# Neural-network predictions for real and hypothetical materials (not first-principles results)

an ML model of a learned potential run on amorphous GaTeS (atomic ratio Ga:Te:S = 24:24:52) finished: ρ_mass = 3.9 g/cm^3
an ML model of a learned potential run on amorphous GeAsSeS (atomic ratio Ge:As:Se:S = 5:46:39:10) finished: ρ_mass = 4.1 g/cm^3
an ML model of a learned potential run on amorphous Si22.2Ta8.7Al1.3O67.9 finished: ρ_mass = 3.5 g/cm^3
an ML model of a learned potential run on amorphous Te22.9Mg7.4Y6.6O63.1 finished: ρ_mass = 4.6 g/cm^3
an ML model of a learned potential run on amorphous Si65Al28Sr7 oxide finished: ρ_mass = 2.5 g/cm^3
an ML model of a learned potential run on amorphous SbTeS (atomic ratio Sb:Te:S = 26:66:8) finished: ρ_mass = 5.9 g/cm^3
an ML model of a learned potential run on amorphous Si79Ta21 oxynitride with 36% N finished: ρ_mass = 3.8 g/cm^3
an ML model of a learned potential run on amorphous Mg91Sc9 oxynitride with 25% N finished: ρ_mass = 3.0 g/cm^3
an ML model of a learned potential run on amorphous Al67As33 oxynitride with 24% N finished: ρ_mass = 3.5 g/cm^3
an ML model of a learned potential run on amorphous Ge31Ta2O67 finished: ρ_mass = 3.4 g/cm^3
an ML model of a learned potential run on amorphous Si23.9La8.8Al2.5O64.8 finished: ρ_mass = 3.3 g/cm^3
an ML model of a learned potential run on non-crystalline Se-In-Ge-Ga (17 at.% In, 15 at.% Ge and 11 at.% Ga, balance Se) finished: ρ_mass = 4.8 g/cm^3
an ML model of a learned potential run on amorphous Ba34.4Al16.2O30.6N18.8 finished: ρ_mass = 4.6 g/cm^3
an ML model of a learned potential run on amorphous GaGeTeSe (atomic ratio Ga:Ge:Te:Se = 6:19:58:17) finished: ρ_mass = 5.1 g/cm^3
an ML model of a learned potential run on amorphous Si31.4Sc3.9O57N7.8 finished: ρ_mass = 2.4 g/cm^3
an ML model of a learned potential run on amorphous Ge30.5Sc3.4O66.1 finished: ρ_mass = 3.2 g/cm^3
an ML model of a learned potential run on amorphous Si27.3La7.3O65.5 finished: ρ_mass = 3.1 g/cm^3
an ML model of a learned potential run on amorphous Si57Al43 oxynitride with 32% N finished: ρ_mass = 2.7 g/cm^3
an ML model of a learned potential run on amorphous Si15.8Ta10.4Ti5.4O68.4 finished: ρ_mass = 4.0 g/cm^3
an ML model of a learned potential run on melt-quenched amorphous silicon niobium aluminum oxynitride (Nb/(Si+Nb+Al) = 0.26, Al/(Si+Nb+Al) = 0.2, N/(N+O) = 0.35) finished: ρ_mass = 3.4 g/cm^3
an ML model of a learned potential run on amorphous Mg23.5Si12.8Ti4.9O58.8 finished: ρ_mass = 2.9 g/cm^3
an ML model of a learned potential run on amorphous As23Ge12S65 finished: ρ_mass = 2.7 g/cm^3
an ML model of a learned potential run on amorphous Si12Sb12S76 finished: ρ_mass = 2.5 g/cm^3
an ML model of a learned potential run on amorphous Si58S42 finished: ρ_mass = 2.3 g/cm^3
an ML model of a learned potential run on amorphous GaGeS (atomic ratio Ga:Ge:S = 13:45:42) finished: ρ_mass = 3.9 g/cm^3
an ML model of a learned potential run on amorphous GeSiTe (atomic ratio Ge:Si:Te = 8:22:70) finished: ρ_mass = 4.6 g/cm^3
an ML model of a learned potential run on amorphous Si19.6Y13Ta2.5O64.9 finished: ρ_mass = 3.8 g/cm^3
an ML model of a learned potential run on amorphous Al17.1Sr13.4Si10.2O59.3 finished: ρ_mass = 3.3 g/cm^3
an ML model of a learned potential run on amorphous Y19.1Si14.2Ta5O46.3N15.4 finished: ρ_mass = 4.9 g/cm^3
an ML model of a learned potential run on amorphous GeSiTe (atomic ratio Ge:Si:Te = 23:27:50) finished: ρ_mass = 4.6 g/cm^3
an ML model of a learned potential run on amorphous GeSiAsS (atomic ratio Ge:Si:As:S = 8:9:14:69) finished: ρ_mass = 2.3 g/cm^3
an ML model of a learned potential run on amorphous Si82Mg18 oxynitride with 29% N finished: ρ_mass = 2.6 g/cm^3